Neural-network predictions for known or invented materials (not first-principles results)

[ML-r2SCAN with HSE06's shift] amorphous zirconium lutetium silicon oxide (Lu/(Zr+Lu+Si) = 0.38, Si/(Zr+Lu+Si) = 0.09) (remark: a learned potential made the glass; this method failed a lab check): estimated Tauc optical gap = 5.27 eV
[ML-r2SCAN with HSE06's shift] amorphous SiScAlON (27.4 at.% Si, 12 at.% Sc, 2.1 at.% Al, 24 at.% O and 34.6 at.% N) (remark: a learned potential made the glass; this method failed a lab check): estimated Tauc optical gap = 4.26 eV
[ML-r2SCAN with HSE06's shift] amorphous Sr36Ta33Ti31 oxynitride with 50% N (remark: a learned potential made the glass; this method failed a lab check): estimated Tauc optical gap = 3.24 eV
[ML-r2SCAN with HSE06's shift] amorphous Se-Zr-In (35 at.% Zr and 5 at.% In, balance Se) (remark: a learned potential made the glass; this method failed a lab check): estimated Tauc optical gap = 2.00 eV
[ML-r2SCAN with HSE06's shift] amorphous tantalum germanium titanium barium oxide (Ge/(Ta+Ge+Ti+Ba) = 0.22, Ti/(Ta+Ge+Ti+Ba) = 0.18, Ba/(Ta+Ge+Ti+Ba) = 0.16) (remark: a learned potential made the glass; this method failed a lab check): estimated Tauc optical gap = 4.54 eV
[ML-r2SCAN with HSE06's shift] amorphous Si86Co10Ba4 oxynitride with 51% N (remark: a learned potential made the glass; this method failed a lab check): estimated Tauc optical gap = 4.08 eV
[ML-r2SCAN with HSE06's shift] amorphous boron germanium silicon oxide (Ge/(B+Ge+Si) = 0.19, Si/(B+Ge+Si) = 0.13) (remark: a learned potential made the glass; this method failed a lab check): estimated Tauc optical gap = 6.47 eV
[ML-r2SCAN with HSE06's shift] amorphous titanium calcium aluminum oxide (Ca/(Ti+Ca+Al) = 0.17, Al/(Ti+Ca+Al) = 0.1) (remark: a learned potential made the glass; this method failed a lab check): estimated Tauc optical gap = 4.20 eV
[ML-r2SCAN with HSE06's shift] amorphous As-Te-Sn (13 at.% Te and 9 at.% Sn, balance As) (remark: a learned potential made the glass; this method failed a lab check): estimated Tauc optical gap = 0.46 eV
[ML-r2SCAN with HSE06's shift] amorphous Sr47Y40Hf13 oxide (remark: a learned potential made the glass; this method failed a lab check): estimated Tauc optical gap = 4.78 eV
[ML-r2SCAN with HSE06's shift] amorphous Si76Sr24 oxynitride with 66% N (remark: a learned potential made the glass; this method failed a lab check): estimated Tauc optical gap = 4.59 eV
[ML-r2SCAN with HSE06's shift] amorphous niobium potassium silicon oxide (K/(Nb+K+Si) = 0.34, Si/(Nb+K+Si) = 0.2) (remark: a learned potential made the glass; this method failed a lab check): estimated Tauc optical gap = 4.47 eV
[ML-r2SCAN with HSE06's shift] amorphous LaSrON (25.4 at.% La, 24.5 at.% Sr, 25 at.% O and 25 at.% N) (remark: a learned potential made the glass; this method failed a lab check): estimated Tauc optical gap = 2.59 eV
[ML-r2SCAN with HSE06's shift] amorphous lanthanum scandium hafnium oxide (Sc/(La+Sc+Hf) = 0.27, Hf/(La+Sc+Hf) = 0.02) (remark: a learned potential made the glass; this method failed a lab check): estimated Tauc optical gap = 5.05 eV
[ML-r2SCAN with HSE06's shift] amorphous Si5Se78Te17 (remark: a learned potential made the glass; this method failed a lab check): estimated Tauc optical gap = 1.10 eV
[ML-r2SCAN with HSE06's shift] amorphous HfZrMgSrON (18.4 at.% Hf, 8.6 at.% Zr, 7.1 at.% Mg, 3.4 at.% Sr, 58.8 at.% O and 3.8 at.% N) (remark: a learned potential made the glass; this method failed a lab check): estimated Tauc optical gap = 4.53 eV